These calculated values have been blurred a little, so none is exact

Crystal	Space group	System	Method	Remark	Result
orthorhombic Si2N2O	-	N-site S with an adjacent N vacancy in the +2 charge state	approximate r2SCAN	At the highest saddle the closed shell isn't the lowest electronic state	migration barrier (along [0 0 1]) 4.32 eV
SrTiO3	I4/mcm	vanadium migration by the interstitial mechanism, tetragonal, charge +5	approximate HSE06	-	barrier to long-range migration in three dimensions 2.45 eV
wurtzite GaN	-	complex of Fe substituting for Ga and an interstitial Li atom at nearest-neighbour separation	approximate HSE06	-	defect-pair binding energy for Fe_Ga(-1) + Li_i(+1) → Fe_Ga–Li_i(0) 0.73 eV
rhombohedral LaAlO3	-	Ge_int in charge state 0	approximate r2SCAN	r2SCAN's barrier changed by -0.39 eV from the smaller supercell to the larger, so it may not be converged in the cell's size	long-range migration barrier (in all three dimensions) 1.75 eV